# A fitted model's guesses (not calculations)

Ba5SrO6 [C2/m] by ML-HSE06 hybrid DFT => high-frequency relative permittivity 3.65
monoclinic Ca2ZnSe3 [#9], 300 K by ML-r²SCAN+rVV10 => lattice thermal conductivity without isotope scattering 1.51 W/(m·K)
cubic HgF2(111) deposited on orthorhombic PbZrO3(001) by ML-r²SCAN+rVV10 (remark: this method failed a lab check) => interfacial work of separation 1.44 J m-2
InBi on InGaAs2(110) by ML-r²SCAN with HSE06 band edges (remark: this method failed a lab check) => electron barrier height 0.15 eV